Estimates for ideal, clean interfaces

According to surrogate r²SCAN+rVV10, Au(100) covered by LuMg(110) has a work of separation per unit area of 3.65 J m⁻².

According to surrogate r²SCAN+rVV10, P4/mmm CuAu(001) on P-4m2 AlInAs2(112) [zincblende (110)] (remark: this method failed a lab check: work of separation) has a work of separation per unit area of 1.87 J m⁻².

At the surrogate r²SCAN+rVV10 level, Ag3PS4(010) covered by Ta5Si3(110) (remark: this method failed a lab check: work of separation) shows a work of separation per unit area of 2.87 J m⁻².

According to surrogate r²SCAN+rVV10, Cu2CdSnTe4(101) covered by Ti2InN(10-10) (remark: this method failed a lab check: work of separation) has a work of separation per unit area of 1.28 J m⁻².

According to surrogate r²SCAN+rVV10, Pm-3m NdHg(100) on I41md NbP(001) has a work of separation per unit area of 3.14 J m⁻².

According to surrogate r²SCAN+rVV10, Cmcm CrB(111) on P-6m2 WN(10-10) has a work of separation per unit area of 2.33 J m⁻².

At the surrogate r²SCAN+rVV10 level, Im-3m V(111) on P-62m CaAgAs(10-10) (remark: this method failed a lab check: work of separation) shows a work of separation per unit area of 3.24 J m⁻².

At the surrogate r²SCAN+rVV10 level, SrZn2P2(10-11) covered by ScSb(100) (remark: this method failed a lab check: work of separation) shows a work of separation per unit area of 0.78 J m⁻².

According to surrogate r²SCAN+rVV10, KLaTe2(10-14) covered by tetragonal MoO2(001) (remark: this method failed a lab check: work of separation) has a work of separation per unit area of 1.43 J m⁻².

According to surrogate r²SCAN+rVV10, Cmcm TiSi2(021) on P63/mmc NiAs(10-11) has a work of separation per unit area of 2.52 J m⁻².

At the surrogate r²SCAN+rVV10 level, hexagonal CdSe(10-10) covered by YbPd(111) (remark: this method failed a lab check: work of separation) shows a work of separation per unit area of 1.75 J m⁻².

According to surrogate r²SCAN+rVV10, CuZn(110) on LaGaO3(120) (orthorhombic perovskite structure) (remark: this method failed a lab check: a work of adhesion's change between two substrates) has an interface separation energy of 1.15 J m⁻².

At the surrogate r²SCAN+rVV10 level, Pm-3m YAg(110) on P4/mbm Hf3Ge2(110) shows a work of separation per unit area of 3.2 J m⁻².

According to surrogate r²SCAN+rVV10, Li2CeP2(0001) covered by TiN(100) (remark: this method failed a lab check: work of separation) has a work of separation per unit area of 0.78 J m⁻².

At the surrogate r²SCAN+rVV10 level, LiC(011) covered by 1T'-MoTe2(001) (remark: this method failed a lab check: work of separation) shows a work of separation per unit area of 0.33 J m⁻².

According to surrogate r²SCAN+rVV10, AlN(10-10) covered by Y2Ti2O7(100) has a work of separation per unit area of 1.61 J m⁻².

At the surrogate r²SCAN+rVV10 level, Co2MnGa(110) covered by CrB4(100) shows a work of separation per unit area of 4.6 J m⁻².

At the surrogate r²SCAN+rVV10 level, Na(110) covered by HfSi(001) shows a work of separation per unit area of 1.06 J m⁻².

According to surrogate r²SCAN+rVV10, TbMg(100) covered by TmTl(100) has a work of separation per unit area of 3.13 J m⁻².

At the surrogate r²SCAN+rVV10 level, Pd7Se2(100) covered by ZrB2(0001) shows a work of separation per unit area of 4.27 J m⁻².

At the surrogate r²SCAN+rVV10 level, GaSb(111)A covered by ScB2(10-11) (remark: this method failed a lab check: work of separation) shows a work of separation per unit area of 1.72 J m⁻².

At the surrogate r²SCAN+rVV10 level, C2/m TiO(201) on F-43m GaAs(110) (remark: this method failed a lab check: work of separation) shows a work of separation per unit area of 1.61 J m⁻².

According to surrogate r²SCAN+rVV10, MgB2(10-11) covered by BaAg5(10-10) has a work of separation per unit area of 1.56 J m⁻².

At the surrogate r²SCAN+rVV10 level, the interface between K(110) and VSi-ended V3Si(001) (remark: this method has passed no lab check, and failed one on pairs that react) shows an interface separation energy of 1.1 J m⁻².

According to surrogate r²SCAN+rVV10, RbTmO2(0001) covered by HfTe2(0001) (remark: this method failed a lab check: work of separation) has a work of separation per unit area of 0.36 J m⁻².

At the surrogate r²SCAN+rVV10 level, NiB(010) covered by Li(111) shows a work of separation per unit area of 2.32 J m⁻².

According to surrogate r²SCAN+rVV10, KCl(100) covered by IrAs3(110) has a work of separation per unit area of 0.44 J m⁻².

At the surrogate r²SCAN+rVV10 level, Cmcm ZrSi2(010) on C2/m NbTe2(10-1) shows a work of separation per unit area of 1.51 J m⁻².

According to surrogate r²SCAN+rVV10, Sr4P2O(101) covered by NiAl(110) (remark: this method failed a lab check: work of separation) has a work of separation per unit area of 1.23 J m⁻².

At the surrogate r²SCAN+rVV10 level, Pb2O3(10-1) covered by Co2MnGa(100) (remark: this method failed a lab check: work of separation) shows a work of separation per unit area of 3.12 J m⁻².

According to surrogate r²SCAN+rVV10, hexagonal CdS(11-20) covered by CaTe(100) has a work of separation per unit area of 0.39 J m⁻².

According to surrogate r²SCAN+rVV10, Os(10-11) covered by PdCu3(111) has a work of separation per unit area of 4.43 J m⁻².